{"formula": "orthorhombic Al4 Ge3", "sg": "Pnnm, orthorhombic", "xc": "ML-r2SCAN meta-GGA", "lattice contribution to the thermal conductivity at 300 K (directional average, single isotope per element, r2SCAN + BTE) [W/m-K]": 5}
{"formula": "CsCuMo3O10", "sg": "Pnma", "case": "at 300 K", "xc": "ML-r²SCAN+U", "κ_L (isotopically pure) [W/m-K]": 1.2}
{"formula": "orthorhombic Mg5 O7 Zn2", "sg": "Pmmn, orthorhombic", "case": "at 300 K", "xc": "ML-r2SCAN meta-GGA", "κ_L (isotopically pure) [W/m-K]": 14}
{"formula": "trigonal Al2 F9 In1", "sg": "P-3c1, trigonal", "case": "at 300 K", "xc": "ML-r2SCAN meta-GGA", "κ_L (isotopically pure) [W/m-K]": 5}
{"formula": "monoclinic Hf1 La1 O6 Sb1", "sg": "C2, monoclinic", "case": "at 300 K", "xc": "ML-r2SCAN meta-GGA", "κ_L (isotopically pure) [W/m-K]": 5}
{"formula": "Y2Si4N7", "sg": "P1", "xc": "ML-r2SCAN meta-GGA", "lattice contribution to the thermal conductivity at 300 K (directional average, single isotope per element, r2SCAN + BTE) [W/m-K]": 6}
{"formula": "hexagonal Cl9 K3 Ru2", "sg": "P63/mmc, hexagonal", "case": "at 300 K", "xc": "ML-r²SCAN+rVV10", "κ_L (isotopically pure) [W/m-K]": 0.6}
{"formula": "Cs2K2Mg3O5", "sg": "P-1", "xc": "ML-r2SCAN meta-GGA", "lattice contribution to the thermal conductivity at 300 K (directional average, single isotope per element, r2SCAN + BTE) [W/m-K]": 1.6}